Values estimated by a neural network for real and hypothetical materials (not first-principles results)

* Mg3WN4 (Pmn21), neutral N vacancy (VN): ML-r2SCAN meta-GGA vacancy-induced change in total magnetic moment 1.030 μB
* Y2SnS (I41/amd), neutral S vacancy (VS): ML-HSE06 hybrid DFT vacancy-induced change in total magnetic moment -0.001 μB
* Ca2CuCd3As4 (Pm), neutral Ca vacancy: ML-r2SCAN meta-GGA vacancy-induced change in total magnetic moment -0.004 μB
* RaLaNiRuO6 (I-4), neutral O vacancy (VO): ML-r2SCAN+U vacancy-induced change in total magnetic moment 0.497 μB
* Ba5CrI5 (C2/m), neutral I vacancy: ML-r2SCAN+rVV10 vacancy-induced change in total magnetic moment 0.931 μB
* K2Ag2PaTe4 (C2/m), neutral Ag vacancy (VAg): ML-r2SCAN meta-GGA vacancy-induced change in total magnetic moment 0.007 μB
* Y2NbRu2 (Immm), neutral Ru vacancy (VRu): ML-r2SCAN meta-GGA vacancy-induced change in total magnetic moment 0.002 μB
* LiScPbO4 (P4122), neutral O vacancy: ML-r2SCAN meta-GGA vacancy-induced change in total magnetic moment -0.001 μB
* CaMnO3 (R-3), neutral O vacancy (VO): ML-r2SCAN meta-GGA vacancy-induced change in total magnetic moment 0.007 μB
* Pt2Rh (I41/amd), neutral Pt vacancy (VPt): ML-r2SCAN meta-GGA vacancy-induced change in total magnetic moment -0.629 μB
* MgHfCl6 (P-31c), neutral Cl vacancy (VCl): ML-r2SCAN+rVV10 vacancy-induced change in total magnetic moment 1.027 μB
* AgPtCaSiTe4 (I-4), neutral Pt vacancy (VPt): ML-r2SCAN meta-GGA vacancy-induced change in total magnetic moment 0.002 μB
* Ag2HgSnTeSe3 (Cm), neutral Ag vacancy (VAg): ML-r2SCAN+rVV10 vacancy-induced change in total magnetic moment 0.000 μB
* Sc4BS2 (Cmcm), neutral S vacancy (VS): ML-r2SCAN meta-GGA vacancy-induced change in total magnetic moment 0.006 μB
* HfNbSe4 (P2/m), neutral Nb vacancy: ML-r2SCAN+rVV10 vacancy-induced change in total magnetic moment 0.002 μB
* LiNiSi2O6 pyroxene (P21/c), neutral O vacancy (VO): ML-r2SCAN meta-GGA vacancy-induced change in total magnetic moment 1.975 μB